Formula; Symmetry; Functional; Result
LaGa6Al6; Immm; ML-DFT-r2SCAN; DOS(EF) 0.376 per eV per atom
Er10TaTi6In8Pd13; C2/m; ML-DFT-r2SCAN; imaginary part of the interband dielectric function at 0.5 eV 60